Estimated by a model fitted to DFT

ML-predicted r2SCAN+rVV10 predicts that Fm-3m YP(100) on P63/mmc Ti(0001) has a work of separation W_sep of 2.5 J/m^2.
ML-predicted r2SCAN+rVV10 predicts that Fm-3m Li2S(110) on P4/nmm PrOCl(001) has a work of separation W_sep of 0.28 J/m^2.